Estimates, from a fitted model

Columns: ML-estimated shear modulus [GPa]; ML-estimated enthalpy of formation [eV/atom]; ML-estimated volume per atom [Å³ per atom]; ML-estimated Youngs modulus [GPa]; ML-estimated nanoindentation hardness [GPa]
Mo0.57Rh0.43: 113, -0.14, 14.6, 310, 6.1
HfMg2Sn: 44.9, -0.31, 21, 109, 2.57
MoFe3: 105, 0.02, 12.3, 280, 7.8
Ti2ScS: 63, -1.1, 17.0, 162, 5.2
Rb5Fe3F14: 18.4, -2.8, 16.1, 45.5, 1.53
Zn0.5Ni0.5CO3: 62, -1.6, 9.3, 157, 5.3
GaV: 79, -0.30, 14.3, 195, 4.63
SrScCuIr2O8: 57, -1.8, 11.8, 153, 8.9